Machine-learning estimates, not calculations

P-6m2 TaN(10-10) on P4/mmm CoPt(001) by ML-estimated r2SCAN+rVV10 → interfacial work of separation 3.5 J/m2
P63mc AlN(10-10) on P21/c Ba2Bi2O5(100) by ML-estimated r2SCAN+rVV10 → interfacial work of separation 1.2 J/m2
Li(100)/SrS(100) interface by ML-estimated r2SCAN+rVV10 (remark: this method failed a lab check: work of separation) → interfacial work of separation 0.5 J/m2
Fe(110) on Hf-ended SrHfO3(101) (orthorhombic perovskite structure) by ML-estimated r2SCAN+rVV10 (remark: this method failed a lab check: a work of adhesion's change between two substrates) → interfacial work of separation 1.6 J/m2
P(010)/Rb3AuO(110) interface by ML-estimated r2SCAN+rVV10 → interfacial work of separation 0.4 J/m2
P2/c ScNbO4(010) on P-421m AgYTe2(001) by ML-estimated r2SCAN+rVV10 → interfacial work of separation 0.8 J/m2
Cu3Al(021)/CoSn2(100) interface by ML-estimated r2SCAN+rVV10 → interfacial work of separation 1.8 J/m2
Na(110) on MoC(10−11) (tungsten carbide structure) by ML-estimated r2SCAN+rVV10 (remark: this method has passed no lab check, and failed one on pairs that react) → interfacial work of separation 1.3 J/m2
In4Sn3O12(100)/cubic ZnS(110) interface by ML-estimated r2SCAN+rVV10 → interfacial work of separation 0.9 J/m2
DyH2(111)/Bi2Te3(0001) interface by ML-estimated r2SCAN+rVV10 (remark: this method failed a lab check: work of separation) → interfacial work of separation 0.9 J/m2
CuAl(10-1)/MoP2(010) interface by ML-estimated r2SCAN+rVV10 → interfacial work of separation 1.8 J/m2
LaCuOSe(100)/ScF3(110) interface by ML-estimated r2SCAN+rVV10 → interfacial work of separation 0.8 J/m2
ScSe(100)/LaS(100) interface by ML-estimated r2SCAN+rVV10 → interfacial work of separation 0.6 J/m2
Cr(100)/Zr3Si(100) interface by ML-estimated r2SCAN+rVV10 → interfacial work of separation 2.9 J/m2
Pd2Ge(10-10)/HfN(100) interface by ML-estimated r2SCAN+rVV10 → interfacial work of separation 2.7 J/m2
Co(0001) coating on B-terminated AlB2(0001) by ML-estimated r2SCAN+rVV10 (remark: this method has passed no lab check, and failed one on pairs that react) → interfacial work of separation 4.2 J/m2
ZnAl2Te4(100)/Nb2Se9(010) interface by ML-estimated r2SCAN+rVV10 → interfacial work of separation 0.3 J/m2
MgTe2(100)/SiO2(001) [P4_12_12] interface by ML-estimated r2SCAN+rVV10 → interfacial work of separation 1.8 J/m2
NdB3O6(10-1)/orthorhombic CsPbBr3(010) interface by ML-estimated r2SCAN+rVV10 → interfacial work of separation 0.5 J/m2
Ta5N6(0001)/rhombohedral Ga2O3(10-11) interface by ML-estimated r2SCAN+rVV10 (remark: this method failed a lab check: work of separation) → interfacial work of separation 3.4 J/m2
Y2C(10-14)/SrMg2N2(10-11) interface by ML-estimated r2SCAN+rVV10 (remark: this method failed a lab check: work of separation) → interfacial work of separation 1.6 J/m2
Mg(0001)/TiAl(110) interface by ML-estimated r2SCAN+rVV10 → interfacial work of separation 1.9 J/m2
Rb2Se(110)/Sr2Ta2O7(010) interface by ML-estimated r2SCAN+rVV10 → interfacial work of separation 0.7 J/m2
Hf5Te4(110)/SiS2(010) interface by ML-estimated r2SCAN+rVV10 (remark: this method failed a lab check: work of separation) → interfacial work of separation 0.4 J/m2